Values estimated by a neural network for possibly hypothetical materials (not simulated directly):

When a (100)-oriented Sc<sub>2</sub>Ni<sub>6</sub>Ga surface [C2/m] is calculated with ML-DFT (r2SCAN), the surface energy is 1.94 J/m2.

We ran ML-r2SCAN+rVV10 on a-Zr<sub>0.8</sub>H<sub>0.2</sub> (2.260 g/cc) (remark: a learned potential made the glass) and found that its Young's modulus of elasticity is 80 GPa.

When Ba<sub>5</sub>Sc<sub>5</sub>Ni<sub>2</sub>O<sub>18</sub> [P-1] is calculated with ML-r2SCAN+U, the K<sub>0</sub> is 135 GPa.

We ran ML-r2SCAN with hybrid band edges on a-PrNdO<sub>3</sub>/gallium nitride (remark: a learned potential made the glass; this method failed a lab check; 4f levels left out) and found that its conduction band discontinuity (PrNdO<sub>3</sub> minus GaN) is 1.39 eV.

When amorphous In39Al23Zn20Sn18 oxide is calculated with ML-r2SCAN+rVV10 (remark: a learned potential made the glass), the formation energy relative to the pure elements is -2.06 eV/atom.

We ran ML-DFT (r2SCAN) on a (321)-oriented Zr<sub>3</sub>Si surface [Pm-3n] and found that its surface energy is 1.69 J/m2.

When HfV4Mo [F-43m] is calculated with ML-DFT (r2SCAN), the E<sub>form</sub> is -0.01 eV/atom.

We ran ML-DFT (r2SCAN) on a-Al<sub>0.7</sub>Ba<sub>0.18</sub>Si<sub>0.12</sub>O<sub>1.47</sub> (remark: a learned potential made the glass) and found that its dielectric constant κ (static) is 8.8.

We ran ML-DFT (r2SCAN) on Ba<sub>2</sub>Ca<sub>2</sub>PdO<sub>6</sub> [Cmc2<sub>1</sub>] (at 300 K) and found that its κ<sub>lat</sub> without phonon-isotope scattering is 2.83 W/mK.

When Na<sub>Cd</sub> in RbNaCdO<sub>2</sub> [C2/c] (in the growth that favours it most) is calculated with ML-r2SCAN with HSE06 band edges (remark: further charges may be stable), the formation energy with the Fermi level at midgap is 0.46 eV.

When TaSbO<sub>4</sub> [I4<sub>1</sub>/amd] is calculated with ML-r2SCAN+rVV10, the conduction-band effective mass is 1.01 m0.

When ScB2 on GaSb(001) is calculated with ML-DFT (r2SCAN), the interface energy is 1.28 J/m2.